CuCoSe4 [P2/m] by ML-HSE06 => estimated band gap 0.00 eV